Machine-learning estimates, not calculations

ML-HSE06 run on polar orthorhombic HfO2, complex of substitutional Na on the Hf sublattice and a V_O vacancy (remark: shallow levels aren't counted) finished: E(+1/-1) − E_VBM = 1.19 eV
estimated HSE06 run on 3C-SiC (F-43m), C_Si substitution paired with Se at a Si site finished: energy gain upon C_Si(0) + Se_Si(+1) + e⁻ → C_Si–Se_Si(0) = 0.45 eV
ML-HSE06 run on monoclinic ZrO2 (P21/c), one Fe atom in place of a host Zr atom next to Si substituting for Zr (remark: shallow levels aren't counted) finished: ε(+1/0) referenced to the valence band edge = 0.95 eV
ML-HSE06 run on rhombohedral LaAlO3 (R-3c), Cu substituting for La paired with the Fe_Al substitutional defect at nearest-neighbour distance (remark: shallow levels aren't counted) finished: +2/+1 thermodynamic level (from VBM) = 0.46 eV